A fitted model's guesses for real and hypothetical materials (not first-principles results):

[ML-r2SCAN+rVV10] monoclinic RbKTl2Br4 in P2/m: electron density-of-states effective mass = 0.52 m_0
[ML-r2SCAN+U+rVV10] MnTc2F12 in P-1: electron density-of-states effective mass = 16.8 m_0
[ML-r2SCAN+rVV10] C4H11NO4 in P-1: electron density-of-states effective mass = 7.6 m_0
[ML-r2SCAN+rVV10] SrCa3Ge12O16 in P31: electron density-of-states effective mass = 1.52 m_0
[ML-r²SCAN] orthorhombic TlC3O3 in Fddd: electron density-of-states effective mass = 3.0 m_0
[ML-r2SCAN+rVV10] monoclinic C3H4CuN3S in P2_1/c: electron density-of-states effective mass = 5.7 m_0
[ML-r2SCAN+rVV10] C24H28Pt2 in P-1: electron density-of-states effective mass = 4.4 m_0
[ML-r2SCAN+rVV10] triclinic C9H11N3S2 in P-1: electron density-of-states effective mass = 5.1 m_0
[ML-r2SCAN+rVV10] tetragonal Rb3CoAsOF9 in P4_2/mnm: electron density-of-states effective mass = 25.4 m_0
[ML-r²SCAN] Sr2MgMoO6 in P-1: electron density-of-states effective mass = 2.55 m_0
[ML-r2SCAN+U] orthorhombic Gd3LaO6 in Cmc2_1: electron density-of-states effective mass = 3.5 m_0
[ML-r²SCAN] triclinic Cs2KRbNb2O7 in P-1: electron density-of-states effective mass = 0.64 m_0
[ML-r2SCAN+U] triclinic HoCr3Pd5O17 in P-1: electron density-of-states effective mass = 7.5 m_0
[ML-r²SCAN] orthorhombic Cu2MgSiS4 in Pmn2_1: electron density-of-states effective mass = 0.29 m_0
[ML-r2SCAN+U] rhombohedral Ca3Ta2NbAl3O15 in R-3m: electron density-of-states effective mass = 2.32 m_0
[ML-r²SCAN] monoclinic AgAl2O2(PO4) in C2/c: electron density-of-states effective mass = 0.55 m_0
[ML-r²SCAN] Cs3La3Sc2Nb2O14 in P-1: electron density-of-states effective mass = 1.88 m_0
[ML-r2SCAN+rVV10] Na2Y2PuS6 in C2/m: electron density-of-states effective mass = 12.3 m_0
[ML-r2SCAN+U] tetragonal YCoCuTeO7 in I-4: electron density-of-states effective mass = 11.3 m_0
[ML-r2SCAN+rVV10] monoclinic K6Cl5Br in C2/m: electron density-of-states effective mass = 0.45 m_0
[ML-r2SCAN+rVV10] Y3Ga4SbS12 in Ibam: electron density-of-states effective mass = 2.30 m_0
[ML-r²SCAN] rhombohedral Bi2Ti3(PO4)6 in R3: electron density-of-states effective mass = 21.7 m_0
[ML-r²SCAN] orthorhombic Ca2ZnWN4 in Pmn2_1: electron density-of-states effective mass = 2.60 m_0
[ML-r²SCAN] cubic Ag3SbO3 in P2_13: electron density-of-states effective mass = 3.5 m_0